Surrogate-model predictions

Calculations on Pm-3m HoTl(110) on I41/amd HfSiO4(101) with surrogate r2SCAN+rVV10 (remark: this method failed a lab check: work of separation) yield a work of separation of 2.06 J/m².

With surrogate r2SCAN+rVV10, we obtain for trigonal BaMg2Bi2(10-11) grown on tetragonal Ba2PbO4(112) a work of separation of 1.31 J/m².

Calculations on cubic ZrIr3(110) grown on rhombohedral KHoS2(10-14) with surrogate r2SCAN+rVV10 (remark: this method failed a lab check: work of separation) yield a work of separation of 1.97 J/m².

Calculations on Cmcm YGe3(010) on I41/amd YSi2(103) with surrogate r2SCAN+rVV10 yield a work of separation of 1.95 J/m².